Calculated results with some random noise added

4H-silicon carbide [P6_3mc], boron atom occupying a silicon lattice site complexed with a vacant silicon site by approximate hybrid DFT (HSE06) (remark: B_Si–v_Si(-4) may not be converged; B_Si–v_Si can rearrange into a lower defect; v_Si can rearrange into a lower defect) -> association energy (positive means attraction) for B_Si^{-} + Va_Si^{3-} → (B_Si-Va_Si)^{4-} -1.16 eV
2H-tungsten disulfide, tungsten divacancy by approximate hybrid DFT (HSE06) (remark: v_W–v_W(-2) may not be converged) -> association energy (positive means attraction) for Va_W^{-} + Va_W^{-} → (Va_W-Va_W)^{2-} 2 eV
InGaZnO4 (IGZO) [P2/m], lithium atom occupying a zinc lattice site complexed with a nitrogen atom occupying an oxygen lattice site, ordered alloy by approximate hybrid DFT (HSE06) (remark: the host may rearrange around Li_Zn–N_O(+6); Li_Zn–N_O(+6) may not be converged; N_O(+5) may not be converged) -> association energy (positive means attraction) for Li_Zn^{+} + N_O^{5+} → (Li_Zn-N_O)^{6+} 0.82 eV
wurtzite AlN [P63mc], Hf on Al's site next to interstitial N by approximate hybrid DFT (HSE06) -> association energy (positive means attraction) for Hf_Al^{+} + N_i^{0} → (Hf_Al-N_i)^{+} 0.5 eV
α-aluminum oxide, gallium atom occupying an aluminum lattice site complexed with an yttrium atom occupying an aluminum lattice site by approximate hybrid DFT (HSE06) -> association energy (positive means attraction) for neutral defects 0.25 eV
diamond cubic silicon, germanium at a substitutional site complexed with indium at a substitutional site by approximate hybrid DFT (HSE06) -> association energy (positive means attraction) for Ge_Si^{0} + In_Si^{-} → (Ge_Si-In_Si)^{-} -0.07 eV
monoclinic gallium(III) oxide, lithium atom occupying a gallium lattice site complexed with a lithium atom occupying a gallium lattice site by approximate hybrid DFT (HSE06) -> association energy (positive means attraction) for Li_Ga^{2-} + Li_Ga^{-} → (Li_Ga-Li_Ga)^{3-} 0.08 eV
bixbyite yttria, aluminum atom occupying an yttrium lattice site complexed with a germanium atom occupying an yttrium lattice site by approximate hybrid DFT (HSE06) (remark: some electrons of Al_Y–Ge_Y(-3) may be the host's own; some electrons of Ge_Y(-3) may be the host's own) -> association energy (positive means attraction) for Al_Y^{0} + Ge_Y^{3-} → (Al_Y-Ge_Y)^{3-} 0.29 eV
zincblende indium phosphide [F-43m], cadmium atom occupying an indium lattice site complexed with a magnesium atom occupying an indium lattice site by approximate hybrid DFT (HSE06) -> association energy (positive means attraction) for n-type limit, E_F = E_c -0.5 eV
hafnon (hafnium silicate), hydrogen at an interstitial site complexed with hydrogen at an interstitial site by approximate hybrid DFT (HSE06) -> association energy (positive means attraction) for H_i^{-} + H_i^{-} → (H_i-H_i)^{2-} 0.08 eV
HfZrO4 (HZO) [Pc], aluminum atom occupying a hafnium lattice site complexed with a strontium atom occupying a hafnium lattice site, ordered alloy by approximate hybrid DFT (HSE06) -> association energy (positive means attraction) for E_F = E_v + E_g/2 0.16 eV
zincblende cadmium telluride [F-43m], silver atom occupying a cadmium lattice site complexed with a phosphorus atom occupying a tellurium lattice site by approximate hybrid DFT (HSE06) -> association energy (positive means attraction) for n-type limit, E_F = E_c -0.87 eV
monoclinic hafnia, titanium atom occupying a hafnium lattice site complexed with a vacant hafnium site by approximate hybrid DFT (HSE06) (remark: the host may rearrange around Ti_Hf–v_Hf(0); Ti_Hf–v_Hf can rearrange into a lower defect; the host may rearrange around v_Hf(0)) -> association energy (positive means attraction) for neutral defects 0.83 eV
alpha-quartz SiO2 [P3221], B on Si's site next to N on O's site by approximate hybrid DFT (HSE06) -> association energy (positive means attraction) for B_Si^{0} + N_O^{+} → (B_Si-N_O)^{+} 2.56 eV
zircon-type ZrSiO4, lanthanum atom occupying a zirconium lattice site complexed with a phosphorus atom occupying a silicon lattice site by approximate hybrid DFT (HSE06) -> association energy (positive means attraction) for La_Zr^{0} + P_Si^{+} → (La_Zr-P_Si)^{+} 0.25 eV
CaF2 [Fm-3m], Y on Ca's site next to interstitial H by approximate hybrid DFT (HSE06) (remark: the host may rearrange around Y_Ca–H_i(-1)) -> association energy (positive means attraction) for Y_Ca^{0} + H_i^{-} → (Y_Ca-H_i)^{-} 0.36 eV